Values estimated by a neural network for known or invented materials (not simulated directly).

| formula | space group | method | remark | result |
|---|---|---|---|---|
| Fd-3m LaPt2(100) on P63mc InN(10-10) | - | ML-r2SCAN+rVV10 with HSE06 band edges | this method failed a lab check | barrier height Φ_Bn -0.66 eV |
| a-Se-As-Ga (19 at.% As and 10 at.% Ga, balance Se) | - | ML-hybrid DFT (HSE06) | a learned potential made the glass | predicted bandgap without tail states 1.98 eV |
| In (101)/1L-MoTe₂ contact | - | ML-r2SCAN+rVV10 | - | unrelaxed separation energy per unit area 0.45 J m-2 |
| trigonal strontium barium antimonide SrBa₂Sb₂ | P3̄m1 | ML-r2SCAN+rVV10 | - | shear modulus 11.3 GPa |